Surrogate-model predictions

L12 NbRh3(100) deposited on cubic KBr(110); surrogate r2SCAN+rVV10 (remark: this method failed a lab check: work of separation); work of separation: 0.8 J/m²
Pm-3n W(111) on Fm-3m Ir(111); surrogate r2SCAN+rVV10; work of separation: 6.4 J/m²
cubic Laves phase PrPt2(111) deposited on tetragonal CuAl2(110); surrogate r2SCAN+rVV10; work of separation: 3.1 J/m²
tetragonal ZnGa2Te4(001) deposited on cubic CdS(110); surrogate r2SCAN+rVV10; work of separation: 0.5 J/m²
orthorhombic CaAg(001) deposited on bcc Li(110); surrogate r2SCAN+rVV10; work of separation: 1.2 J/m²
hexagonal Hf(0001) deposited on hexagonal LiPd(10-10); surrogate r2SCAN+rVV10; work of separation: 4.2 J/m²
hexagonal Hf5Al3N(10-10) deposited on C49 ZrSi2(021); surrogate r2SCAN+rVV10; work of separation: 3.1 J/m²
tetragonal CoPt(101) deposited on rhombohedral La2GeI2(0001); surrogate r2SCAN+rVV10 (remark: this method failed a lab check: work of separation); work of separation: 0.4 J/m²
orthorhombic SrRuO3(010) deposited on hexagonal PbI2(0001); surrogate r2SCAN+rVV10 (remark: this method failed a lab check: work of separation); work of separation: 0.5 J/m²
cubic LaS(100) deposited on tetragonal AuI(001); surrogate r2SCAN+rVV10 (remark: this method failed a lab check: work of separation); work of separation: 0.7 J/m²
P4/mbm Nb3Si2(110) on P63/mmc RhTe(10-10); surrogate r2SCAN+rVV10; work of separation: 3 J/m²
L10 MnPt(101) deposited on cubic KCl(100); surrogate r2SCAN+rVV10 (remark: this method failed a lab check: work of separation); work of separation: 0.5 J/m²
trigonal GaPO4(10-12) deposited on cubic CaO(100); surrogate r2SCAN+rVV10; work of separation: 1.4 J/m²
P63/mmc Cr2AlC(0001) on Cmc21 Rb2Se3(110); surrogate r2SCAN+rVV10 (remark: this method failed a lab check: work of separation); work of separation: 1.3 J/m²
FeB-type ZrGe(001) deposited on monoclinic ZrTe3(001); surrogate r2SCAN+rVV10; work of separation: 1 J/m²
P6/mmm NdGa2(0001) on P63/mmc WS2(0001); surrogate r2SCAN+rVV10 (remark: this method failed a lab check: work of separation); work of separation: 1.3 J/m²
Pca21 HfO2(100) on Pm-3m K3OI(100); surrogate r2SCAN+rVV10; work of separation: 2.2 J/m²
hexagonal Ru(0001) deposited on rhombohedral TlBiS2(0001); surrogate r2SCAN+rVV10 (remark: this method failed a lab check: work of separation); work of separation: 1 J/m²
δ-Ni2Si(100) deposited on monoclinic TaSe3(001); surrogate r2SCAN+rVV10; work of separation: 1.6 J/m²
Be(0001) on IrSi(011) (MnP structure); surrogate r2SCAN+rVV10 (remark: this method has passed no lab check, and failed one on pairs that react); work of separation: 2.9 J/m²
tetragonal NbAs(001) deposited on hexagonal MgB2(10-11); surrogate r2SCAN+rVV10; work of separation: 3.4 J/m²
hexagonal Nb2AlC(0001) deposited on cubic CoSi2(110); surrogate r2SCAN+rVV10; work of separation: 5.1 J/m²
P-3m1 HfSe2(0001) on I4/mmm Bi2O2Se(101); surrogate r2SCAN+rVV10; work of separation: 0.3 J/m²
tetragonal Y2BiO2(101) deposited on cubic LaH2(111); surrogate r2SCAN+rVV10; work of separation: 1.7 J/m²